Neural-network predictions for possibly hypothetical materials (not calculations).

ML-DFT (r2SCAN) run on BaMg₄Ta₉Li₂B₂₄ (P6/mmm) finished: modulus of rigidity = 113 GPa
ML-DFT (r2SCAN) run on Zr₁₆InC₈Te₇ (P-6m2) finished: modulus of rigidity = 94 GPa
ML-r²SCAN+rVV10 run on Ni2Te4I (R-3m) finished: modulus of rigidity = 18.6 GPa
ML-DFT (r2SCAN) run on SrLa₃ZrRh₅ (P4/mmm) finished: modulus of rigidity = 24.7 GPa
ML-DFT (r2SCAN) run on H3B4O6N (Cc) finished: modulus of rigidity = 68 GPa
ML-DFT (r2SCAN) run on SrAu₅Ge₂ (Immm) finished: modulus of rigidity = 20.4 GPa
ML-DFT (r2SCAN) run on Sr2PdCuIn4 (Amm2) finished: modulus of rigidity = 26.4 GPa
ML-DFT (r2SCAN) run on TlNbTe₂ (P6₃/mmc) finished: modulus of rigidity = 24.2 GPa